{"compound": "Mn", "space_group": "I-43m", "system": "dilute Bi solute", "method": "ML-DFT (r2SCAN)", "heat of solution from its element [eV]": 0.65}
{"compound": "triiron boride", "space_group": "No. 63", "system": "(023) slab", "method": "ML-DFT (r2SCAN)", "work function [eV]": 4.62}
{"compound": "Ge59Ti41 glass", "method": "ML-r2SCAN with HSE06's shift", "remark": "a learned potential made the glass; this method failed a lab check", "estimated Tauc gap [eV]": 2.26}
{"compound": "Si0.92Ba0.08OxNy glass (N/(N+O) = 0.41)", "method": "ML-r2SCAN+rVV10", "remark": "a learned potential made the glass", "density [g/cm³]": 2.93}
{"compound": "C12H10CoN6O6", "space_group": "P21/c", "method": "ML-r2SCAN+rVV10", "bulk modulus [GPa]": 25.1}
{"compound": "Sc4O4(SO4)(OH)2", "space_group": "No. 29", "method": "ML-DFT (r2SCAN)", "hole mass [m_e]": 7.3}
{"compound": "V3Ni on amorphous Al2O3", "method": "ML-DFT (r2SCAN)", "remark": "a learned potential made the glass; this method failed a lab check", "effective work function [eV]": 4.03}
{"compound": "CdGa4P4S", "space_group": "R3m", "system": "Mg on Ga's site", "method": "ML-r2SCAN with HSE06 band edges", "remark": "further charges may be stable", "transition level above valence band (0/-1) [eV]": 0.07}
{"compound": "SrO(100)/CsPbF3(110)", "method": "ML-r2SCAN+rVV10 with HSE06 band edges", "valence offset (film less substrate) [eV]": -0.52}
{"compound": "BaInF5", "space_group": "No. 71", "method": "ML-DFT (r2SCAN)", "mean electron effective mass [m_e]": 0.60}
{"compound": "MgSr(AsO4)F", "space_group": "C2/c", "method": "ML-DFT (r2SCAN)", "mean electron effective mass [m_e]": 0.48}
{"compound": "La3ZnSiGeBiO8", "space_group": "No. 4", "method": "ML-r2SCAN+U", "shear modulus [GPa]": 41.5}
{"compound": "crystalline TaN on top of a-SiO2", "method": "ML-DFT (r2SCAN)", "remark": "a learned potential made the glass", "unrelaxed work of separation [J/m²]": 0.58}
{"compound": "Tb2YSi4Pd4", "space_group": "Pmmm", "method": "ML-DFT (r2SCAN)", "phonon-limited resistivity at 300 K [μΩ cm]": 32.1}
{"compound": "SrAu11Ge", "space_group": "No. 87", "method": "ML-DFT (r2SCAN)", "shear modulus [GPa]": 14.8}
{"compound": "Mn5PdS8", "space_group": "F-43m", "system": "(110) surface", "method": "an ML model of the study of adsorption in HSE06 (starting from r2SCAN's structures)", "adsorption energy of F by HSE06 [eV]": 0.23}
{"compound": "Al2TeSe", "space_group": "No. 160", "method": "ML-r2SCANh", "electronic permittivity": 6.21}
{"compound": "CaCdO2", "space_group": "No. 156", "system": "Li-on-Ca substitution", "method": "ML-r2SCAN with HSE06 band edges", "remark": "further charges may be stable", "transition level above valence band (0/-1) [eV]": 0.74}
{"compound": "SnNb2S4", "space_group": "No. 14", "method": "ML-r2SCAN+rVV10", "estimated band gap [eV]": 0.00}
{"compound": "Hg0.25Cd0.75Se/Al0.5Ga0.5Sb on CdSe0.375Te0.625(110)", "method": "ML-HSE06+SOC", "remark": "this method failed a lab check", "electron barrier from the first layer into the second [eV]": 1.15}
{"compound": "LaSc3Al8", "space_group": "R3m", "method": "ML-DFT (r2SCAN)", "plasma frequency [eV]": 3.43}
{"compound": "Ge9Sb13Si24Te54 glass", "method": "ML-r2SCAN+D3", "remark": "a learned potential made the glass", "formation energy [eV/atom]": 0.04}
{"compound": "Nb3Pd", "space_group": "No. 216", "system": "(331) slab", "method": "ML-DFT (r2SCAN)", "surface energy [J/m2]": 2.41}
{"compound": "Sc4In3Al", "space_group": "No. 123", "method": "ML-DFT (r2SCAN)", "formation energy [eV/atom]": -0.52}